{"compound": "Ba4Li2GaBO8", "space_group": "P3221", "system": "(10-12) surface, from the bulk band edges", "method": "ML-DFT-r2SCAN", "ionization energy [eV]": 3.61}
{"compound": "Ga5P3Te2S", "space_group": "Pmm2", "system": "(011)-oriented surface, from the bulk band edges", "method": "ML-DFT-r2SCAN", "ionization energy [eV]": 5.29}
{"compound": "ordered Bi2Se0.5S2.5", "space_group": "C2/m", "system": "(001)-oriented surface, from the bulk band edges", "method": "ML-DFT-HSE06", "ionization energy [eV]": 6.15}
{"compound": "SmGdO3", "space_group": "Pnma", "system": "(100)-oriented surface, from the bulk band edges", "method": "ML-DFT-HSE06", "remark": "4f levels left out", "ionization energy [eV]": 6.43}
{"compound": "ClOF3", "space_group": "P212121", "system": "(011) surface, from the bulk band edges", "method": "ML-DFT-HSE06", "ionization energy [eV]": 9.90}
{"compound": "As10H12Br10I8", "space_group": "P-1", "system": "(001) surface, from the bulk band edges", "method": "ML-r2SCAN+rVV10", "ionization energy [eV]": 6.13}
{"compound": "BaLaBS4", "space_group": "P21/m", "system": "(001)-oriented surface, from the bulk band edges", "method": "ML-DFT-HSE06", "ionization energy [eV]": 3.89}
{"compound": "Li3AlH6", "space_group": "R-3", "system": "(10-11)-oriented surface, from the bulk band edges", "method": "ML-DFT-HSE06", "ionization energy [eV]": 5.99}
{"compound": "CaSiO3", "space_group": "P21/c", "system": "(001)-oriented surface, from the bulk band edges", "method": "ML-DFT-r2SCAN", "ionization energy [eV]": 6.59}
{"compound": "ordered Mg0.5Zn0.5O", "space_group": "Pmc21", "system": "(110)-oriented surface, from the bulk band edges", "method": "ML-DFT-HSE06", "ionization energy [eV]": 6.95}
{"compound": "NdMoN3", "space_group": "R3c", "system": "(11-20) surface, from the bulk band edges", "method": "ML-DFT-r2SCAN", "remark": "4f levels left out", "ionization energy [eV]": 5.70}
{"compound": "tungsten bronze Ba3ZrNb4O15", "space_group": "P4bm", "system": "(110)-oriented surface, from the bulk band edges", "method": "ML-DFT-r2SCAN", "ionization energy [eV]": 5.91}
{"compound": "NaBa2Fe2N3", "space_group": "C2/c", "system": "(110) surface, from the bulk band edges", "method": "ML-DFT-HSE06", "ionization energy [eV]": 2.20}
{"compound": "LiSc3Ag2S6", "space_group": "P212121", "system": "(001)-oriented surface, from the bulk band edges", "method": "ML-DFT-HSE06", "ionization energy [eV]": 6.20}
{"compound": "Sr4Mg3F14", "space_group": "P-62m", "system": "(10-10) surface, from the bulk band edges", "method": "ML-DFT-r2SCAN", "ionization energy [eV]": 8.47}
{"compound": "CsCaAs3Pb3O12", "space_group": "P21/m", "system": "(100)-oriented surface, from the bulk band edges", "method": "ML-DFT-r2SCAN", "ionization energy [eV]": 5.77}